At the ML model of a dielectric-dependent hybrid+SOC level, β-Al0.75Ga1.25O3/β-Al1.25Ga0.75O3 on β-Al1.25In0.25Ga0.5O3(001) (remark: this method failed a lab check) shows a valence band offset ΔEv (positive if lower in the second layer) of 0.14 eV.
According to ML-r²SCAN, a V_N^{0} center in YTi2N3 in Immm (nitrogen-rich environment) has a defect formation enthalpy ΔHf of 3.26 eV.
According to ML-r2SCAN+rVV10, Cd2Pb3I9 in R-3m has a formation energy per atom of -0.68 eV/atom.
According to ML-r2SCAN+rVV10 with HSE06 band edges, the fcc Pt(111)/pyrochlore Ca2Nb2O7(110) interface (remark: this method failed a lab check) has an electron injection barrier of 1.44 eV.